1. a-AlO1.09P0.27 on a Si substrate: ML-r2SCAN with hybrid band edges (remark: a learned potential made the glass; this method failed a lab check) electron barrier height 1.50 eV
2. amorphous Nb0.5Zr0.5O1.37N0.59 on 4H-SiC: ML-r2SCAN with hybrid band edges (remark: a learned potential made the glass; this method failed a lab check) electron barrier height -0.81 eV
3. a-Ge0.7Nb0.3O2.15 on a Ge substrate: ML-r2SCAN with hybrid band edges (remark: a learned potential made the glass; this method failed a lab check) electron barrier height 1.59 eV
4. a-PrYO3 on a 1L-WS2 substrate: ML-r2SCAN with hybrid band edges (remark: a learned potential made the glass; this method failed a lab check; 4f levels left out) electron barrier height 3.25 eV